ML estimates (not calculations)

Formula & Symmetry & System & Method & Remark & Result \\
\hline
Ca3SiO (110)/HfSe2 (0001) stack & - & - & ML-r2SCAN+rVV10 with HSE06 band edges & - & valence offset (film less substrate) 0.98 eV \\
Sr5Te2O2 & C2/m, No. 12 & - & ML-HSE06 & - & predicted band gap 0.10 eV \\
ScAl3As4 & P-43m, No. 215 & neutral As vacancy (VAs), arsenic-rich environment & ML-r2SCAN+rVV10 & - & formation energy 4.12 eV \\
Nb3Te4 (10-10) on GaSb (100) & - & - & ML-r2SCAN+rVV10 with HSE06 band edges & this method failed a lab check & electron barrier 0.56 eV \\
YInBiP (311) surface & C2/m, No. 12 & - & ML-r2SCAN+rVV10 & - & work function 4.09 eV \\
Ti (10-11)/LaH2 (110) & - & - & ML-r2SCAN+rVV10 & this method failed a lab check & work of separation 2.11 J/m² \\
lanthanum indate & Pnma, No. 62 & single In ↔ La site swap, charge: 0 & ML-r2SCAN & - & energy to exchange two nearby atoms 2.15 eV \\
Mo (110)/Sr2TiO4 (001) stack & - & - & ML-r2SCAN+rVV10 with HSE06 band edges & - & electron barrier -0.08 eV \\
LaGaO3/BaTiO3 heterojunction, pseudomorphic on Ba0.5Pb0.5ZrO3(001) & - & - & an ML model of a dielectric-dependent hybrid+SOC & this method failed a lab check & hole barrier from the first layer into the second -0.28 eV \\
La2HfAl3 & R-3m & - & ML-r2SCAN & - & shear modulus 46.6 GPa \\
IrRu7O16 & Immm, No. 71 & neutral Ir vacancy (VIr), iridium-rich environment & ML-r2SCAN & - & formation energy 3.12 eV \\
amorphous Ge66Sb3Se11Te20 & - & - & ML-r2SCAN+rVV10 & a learned potential made the glass & density 5.29 g/cm³ \\
CuHg2InS4 & Fmmm, No. 69 & - & ML-r2SCAN & - & electronic permittivity 9.6 \\
monolayer ZrNCl on Sb(01-12) & - & - & ML-r2SCAN+rVV10 & - & unrelaxed work of separation 0.27 J/m² \\
Cu3TaS4 (110)/BaNb2O6 (010) (Pbcn) stack & - & - & ML-r2SCAN+rVV10 with HSE06 band edges & - & valence offset (film less substrate) 2.97 eV \\
bilayer of LuCl3 & - & - & ML-r2SCAN+rVV10 & this method failed a lab check & work of separation 0.169 J/m² \\
monolayer ZrSe2 on Au(100) & - & - & ML-r2SCAN+rVV10 with HSE06 band edges & this method failed a lab check & electron barrier 0.29 eV \\
CuSrPd2As2 & P-3m1, No. 164 & - & ML-r2SCAN & - & formation energy -0.64 eV/atom \\
In0.5Ga0.5As0.625Sb0.375/AlSb heterojunction, pseudomorphic on InP0.5625Sb0.4375(001) & - & - & ML-HSE06+SOC & this method failed a lab check & electron barrier from the first layer into the second 1.17 eV \\
InSn4Sb & C2/m & - & ML-r2SCAN+rVV10 & - & bulk modulus 47.6 GPa \\
glassy Se0.84Sb0.08Si0.08 & - & - & ML-r2SCAN+D3 & a learned potential made the glass & predicted gap without tail states 1.51 eV \\
BaBeIn2BrClO6 (2-21) surface & P-1, No. 2 & - & ML-r2SCAN+rVV10 & - & ionization potential 5.92 eV \\
Ba4Sb6O19 & Cm, No. 8 & - & ML-r2SCAN & - & predicted band gap 1.74 eV \\
interface between Pt3Ga and Ga2AsP (001) & - & - & ML-r2SCAN & - & interface energy 0.31 J/m² \\